Estimates, from a fitted model

# ML-estimated fundamental gap [eV]; ML-estimated rigidity modulus [GPa]
Ca$_{2}$ZnWO$_{6}$ = 3.61 66
O$_{4}$H$_{3}$HgI$_{2}$N$_{2}$ = 3.06 6.6
K2In0.02Sn0.95I5.98 = 1.43 4.65
Ba$_{1.812}$H$_{2.618}$Cl$_{0.25}$Br$_{0.75}$ = 3.13 18.3
Pc Li2SiHgO4 = 3.69 38.1
Cs$_{2}$TiAg$_{2}$Se$_{4}$ = 2.02 12.6
Cr$_{0.2}$Ba$_{0.8}$HgGeS$_{4}$ = 2.37 17.0
Cs0.73Rb0.27SnI3 = 1.35 7.1